Machine-learning estimates, not calculations

- titanium aluminide (101) in contact with barium oxide (001) (rock salt structure): estimated r²SCAN+rVV10 (remark: this method failed a lab check: a work of adhesion's change between two substrates) reversible work per unit area to separate the interface into two free surfaces 1.12 J/m^2
- titanium trialuminide (101) [I4/mmm] on a diyttrium carbide (0001) [R3̄m] substrate: estimated r²SCAN+rVV10 work per unit area to separate the interface into two free surfaces 2.45 J/m^2
- Fm-3m HfB12(100) on Fm-3m LiBr(100): estimated r²SCAN+rVV10 (remark: this method failed a lab check: work of separation) work per unit area to separate the interface into two free surfaces 0.64 J/m^2
- P4/nmm BaHCl(101) on Cmc21 Ca3Ti2O7(100): estimated r²SCAN+rVV10 work per unit area to separate the interface into two free surfaces 0.5 J/m^2